# Properties predicted by machine learning for real and hypothetical materials

* Sr3Zr2MoO9 [C2/m]: ML-r²SCAN+U and HSE06 ε(0) 36
* CuAuF5 [P-1]: ML-r²SCAN and HSE06 ε(0) 4.9
* InPO4 [I-4]: ML-r²SCAN ε(0) 5.0
* trigonal WMnSrO6 [P31m, no. 157]: ML-HSE06 ε(0) 15